Neural-network predictions (not calculations):

ML-HSE06 run on Bi4SeS5 (space group C2/m), (100) surface, from the bulk band edges finished: E_vac − E_VBM = 5.67 eV